# Predictions of a model fitted to DFT

ML-HSE06 + SOC gives In0.0625Ga0.9375As0.625Sb0.375/Al0.4375Ga0.5625As on Cd0.625Mg0.375S(110) (remark: this method failed a lab check) a barrier height for electrons going from the first layer to the second layer of 0.19 eV.
ML-HSE06 + SOC predicts that the interface of Al0.625Ga0.375As with GaAs0.6875P0.3125, pseudomorphic on GaAs(001) (remark: this method failed a lab check) has a barrier height for electrons going from the first layer to the second layer of -0.12 eV.
ML-HSE06 + SOC predicts that the interface of In0.0625Al0.9375As with Al0.125Ga0.875As0.8125P0.1875, pseudomorphic on GaSb(001) (remark: this method failed a lab check) has a barrier height for electrons going from the first layer to the second layer of -0.39 eV.
ML-HSE06 + SOC predicts that AlAs0.6875P0.3125/AlAs0.5P0.5 on GaAs(001) (remark: this method failed a lab check) has a barrier height for electrons going from the first layer to the second layer of -0.09 eV.